{"formula": "CsK2MgNb5O15", "sg": "C222", "xc": "ML-r²SCAN", "electron effective mass including polaronic renormalisation [m0]": 1.8}
{"formula": "ZnAl₂TeSe₃", "sg": "#1", "xc": "ML-r2SCAN+rVV10 and r2SCAN", "electron effective mass including polaronic renormalisation [m0]": 0.25}